Estimated by a model fitted to DFT

| formula | symmetry | system | method | remark | result |
|---|---|---|---|---|---|
| Si2N2O | Cmc21 | Sr_Si-Y_Si complex | ML-predicted HSE06 | - | binding energy (positive if they attract) (between neutral defects) 1.4 eV |
| hexagonal GaN | - | complex of substitutional Cl on the N sublattice and a Ga_i interstitial | estimated HSE06 | - | charge-neutral pair binding energy 0.68 eV |
| hafnon (HfSiO4) | - | B on the Si sublattice and Zn on the Si sublattice side by side | estimated HSE06 | shallow levels aren't counted | transition level for 0/-1 relative to the VBM 1.23 eV |
| diamond cubic Si | Fd-3m | Te on Si's site next to interstitial vanadium (V, which isn't a vacancy) | estimated HSE06 hybrid DFT | - | binding energy (positive if they attract) (between neutral defects) 0.98 eV |
| zinc-blende CdTe | F-43m | Al_Cd-Se_Te complex | ML-predicted HSE06 | - | binding energy for Al_Cd(+1) + Se_Te(0) → Al_Cd–Se_Te(+1) 0.06 eV |
| β-Ga2O3 | - | B_Ga-F_O pair | surrogate HSE06 | - | binding energy when E_F lies at mid-gap 0.49 eV |
| α-Al2O3 | - | nearest-neighbor pair of scandium in place of one aluminum atom and iron substituting for aluminum | ML-estimated HSE06 | - | binding energy of the complex formed via Fe_Al(-2) + Sc_Al(0) → Fe_Al–Sc_Al(-2) 0.5 eV |
| 2H-MoS2 | P63/mmc | O interstitial with a single F atom replacing S as its nearest neighbour | estimated HSE06 | shallow levels aren't counted | location of ε(+1/0) above the valence band edge 0.55 eV |
| cubic diamond (C) | - | Al occupying one C site adjacent to the Co_i defect | ML-estimated HSE06 | shallow levels aren't counted | 0/-1 ionization level above the VBM 5.04 eV |
| ZrO2 | P21/c | migration of interstitial As, monoclinic, charge +3 | ML-HSE06 | - | migration enthalpy 3 eV |
| monoclinic HfO2 | P21/c | Ta_Hf-W_Hf complex | ML-HSE06 | shallow levels aren't counted | ε(-1/-2) above the valence band maximum 5.34 eV |
| fluorite CaF2 | - | Al on the Ca sublattice adjacent to Mg on the Ca sublattice | estimated HSE06 | - | neutral complex dissociation energy 0.32 eV |
| TiO2 | I41/amd | Fe(i) carrying total charge +1, anatase | ML-r2SCAN | - | migration barrier 0.76 eV |
| 4H-SiC | - | O_C-Sr_C complex | surrogate HSE06 | shallow levels aren't counted | thermodynamic +2/+1 level above the valence band 1.18 eV |
| rhombohedral LaAlO3 | R-3c | In substituting for Al directly beside an extra Fe atom between lattice sites | ML-HSE06 | - | fixed-charge binding energy for In_Al(0) + Fe_i(+1) → In_Al–Fe_i(+1) 0.11 eV |
| HfZrO4 | Pc | La replacing a Zr atom beside a Fe atom occupying a Zr site, an ordered alloy | ML-HSE06 | shallow levels aren't counted | transition level below conduction band (-1/-2) 4.11 eV |